Estimated by a model fitted to DFT

h-BN, Cl-O pair (Cl_N–O_N); ML-HSE06 (remark: shallow levels aren't counted); (+/0) defect level above the top of the valence band 4.37 eV
ZrSiO4 in I41/amd, Ba on Zr's site next to interstitial C; ML-estimated HSE06; pair binding energy (Ba_Zr[-] + C_i[4+] -> (Ba_Zr-C_i)[3+], positive = bound) 2.61 eV
cubic Y2O3 in Ia-3, N on O's site next to interstitial Fe; ML-predicted HSE06 (remark: shallow levels aren't counted); (7+/5+) defect level above the top of the valence band 0.49 eV
4H-SiC in P63mc, Se on C's site next to Si on C's site; surrogate HSE06 (remark: shallow levels aren't counted); (2+/+) defect level above the top of the valence band 2.48 eV
cubic diamond (C), B-Cl pair (B_C–Cl_C); estimated HSE06; pair binding energy (B_C[-] + Cl_C[2+] -> (B_C-Cl_C)[+], positive = bound) 3.36 eV
HfSiO4 in I41/amd, C-Sc pair (C_Si–Sc_Si); ML-HSE06; pair binding energy (C_Si[+] + Sc_Si[-] -> (C_Si-Sc_Si)[0], positive = bound) 1 eV
β-Si3N4, C-Zn pair (C_N–Zn_Si); ML-estimated HSE06; pair binding energy (EF at the VBM, positive = bound) 2.66 eV
monoclinic HfO2 in P21/c, Lu-Mg pair (Lu_Hf–Mg_Hf); ML-predicted HSE06 (remark: shallow levels aren't counted); (+/0) defect level above the top of the valence band 0.51 eV
α-Al2O3 in R-3c, Be on Al's site next to a vacancy of Al; ML-predicted HSE06; pair binding energy (Be_Al[0] + V_Al[+] -> (Be_Al-V_Al)[+], positive = bound) 1.05 eV
sinoite (Si2N2O), As-vacancy pair (As_Si–V_O); ML-predicted HSE06; pair binding energy (neutral defects, positive = bound) 2.2 eV
beta-Ga2O3 in C2/m, B-N pair (B_Ga–N_O); surrogate HSE06; pair binding energy (B_Ga[+] + N_O[4+] + h⁺ -> (B_Ga-N_O)[6+], positive = bound) 1.88 eV
m-ZrO2, Sc-Cu pair (Sc_Zr–Cu_i); surrogate HSE06 (remark: shallow levels aren't counted); (+/0) defect level above the top of the valence band 2.67 eV
ZnS in F-43m, F migration by the interstitial mechanism, zinc-blende, charge +1; estimated r2SCAN; migration barrier 1.36 eV
CuAu-I ordered InGaAs2 in P-4m2, B on Ga's site next to Ti on Ga's site, an ordered alloy; ML-HSE06; pair binding energy (EF at the VBM, positive = bound) -0.04 eV
TiO2 in I41/amd, H migration by the interstitial mechanism, anatase, charge -1; ML-predicted r2SCAN; migration barrier 0.79 eV
rutile SnO2 in P42/mnm, Ca on Sn's site next to In on Sn's site; estimated HSE06; pair binding energy (Ca_Sn[0] + In_Sn[0] -> (Ca_Sn-In_Sn)[0], positive = bound) 0.95 eV
cubic InP in F-43m, P-Sc pair (P_In–Sc_In); ML-predicted HSE06 (remark: shallow levels aren't counted); (2+/+) defect level above the top of the valence band 0.94 eV
α-quartz SiO2 in P3221, B-Re pair (B_Si–Re_Si); estimated HSE06; pair binding energy (B_Si[0] + Re_Si[2+] -> (B_Si-Re_Si)[2+], positive = bound) 1.74 eV
bixbyite In2O3 in Ia-3, interstitial Hf (Hf_i) diffusion, q=+2; surrogate r2SCAN; migration barrier 2.01 eV
diamond cubic Si in Fd-3m, Ag on Si's site next to N on Si's site; ML-estimated HSE06; pair binding energy (Ag_Si[0] + N_Si[0] -> (Ag_Si-N_Si)[0], positive = bound) 1.88 eV
rhombohedral LaAlO3 in R-3c, Hf on Al's site next to interstitial Cu; ML-estimated HSE06 (remark: shallow levels aren't counted); (3+/2+) defect level above the top of the valence band 2 eV
BeO in P63mc, S migration by the interstitial mechanism, wurtzite, charge +2; surrogate HSE06; migration barrier 1.37 eV
wurtzite AlN, As-Ti pair (As_N–Ti_Al); ML-predicted HSE06 (remark: shallow levels aren't counted); (+/0) defect level above the top of the valence band 3.54 eV
zincblende GaSb in F-43m, V_Ga-mediated B_Ga diffusion, q=+1; ML-r2SCAN; migration barrier 2.06 eV